Machine-learning estimates, not calculations

According to estimated HSE06, Mn at an interstitial site in the first coordination shell of Cu on the Al sublattice in α-Al2O3 (remark: shallow levels aren't counted) has a thermodynamic charge transition level (-1/-2) from the valence band of 6.52 eV.